Compound  Symmetry  Case  Functional  Remark  Result
HgCd3Te4  P-43m  Cu on Hg's site, in the growth that favours it most  ML-r2SCAN+rVV10 with HSE06 band edges  further charges may be stable  formation energy with Fermi level in mid gap 0.36 eV
monoclinic ArRb₃Rh₃Se₆  No. 11  -  ML-HSE06 hybrid DFT  -  predicted band gap 1.59 eV
SrLa14Mg  P4/mmm  (110) surface  ML-r2SCAN meta-GGA  -  surface energy 0.72 J/m2
orthorhombic Hf₃BMg₂  No. 63  -  ML-r2SCAN, quasi-harmonic to first order  -  mean linear thermal expansion at 300 K by r2SCAN 9.4 10⁻⁶/K